Estimated by a model fitted to DFT

{"formula": "baddeleyite-type hafnium oxide", "case": "vanadium in an interstitial position complexed with Ca replacing Hf", "xc": "ML-estimated HSE06", "binding energy of the complex (Ca_Hf[2-] + vanadiumᵢ[3+] -> (Ca_Hf-vanadiumᵢ)[+], positive if bound) [eV]": 2.02}